Machine-learning estimates, not calculations

compound, space group, case, method, remark, result
2H-MoS2, P63/mmc, Zn substituting for Mo adjacent to one Mn atom in an interstitial position, ML-predicted HSE06, -, binding energy when E_F lies at the valence band's top 1.57 eV
low quartz (SiO2), -, B in place of one Si atom paired with substitutional K on the Si sublattice, estimated HSE06, shallow levels aren't counted, ε(+2/+1) above the valence band maximum 0.21 eV
"crystalline InGaZnO4, with Ga and Zn ordered in rows", -, Be on Ga's site next to Hf on Ga's site, surrogate HSE06, -, binding energy (positive if they attract) (Fermi level at the conduction band's bottom) 0.58 eV
h-BN, P63/mmc, C replacing a N atom next to a Si atom occupying a B site, estimated HSE06, -, binding energy in the neutral charge state 2.96 eV
2H-WSe2, -, nearest-neighbor pair of Zn replacing a W atom and a La_W substitution, ML-predicted HSE06, -, "energy lowering upon pairing, La_W(-1) + Zn_W(-1) → La_W–Zn_W(-2) 0.68 eV"
CaF2, -, "Ge interstitial in the 0 charge state, fluorite-type", estimated r2SCAN, -, activation energy for migration 0.81 eV
Si, Fd-3m, "Zr migration by the interstitial mechanism, diamond-cubic, charge +1", ML-HSE06, -, kinetic barrier to long-range diffusion 2.47 eV
ZnTe, -, "interstitially diffusing Mo in charge state +2, zinc-blende", ML-r2SCAN, -, diffusion barrier 1.03 eV